A fitted model's guesses for known or invented materials

* CaZnIn6Ga2 (space group P4mm, no. 99): ML-r2SCAN colour CIELAB (L*) 90.9
* LaMg3As2 (space group C2/m, no. 12): ML-r2SCAN states at the Fermi level 0.308 per eV per atom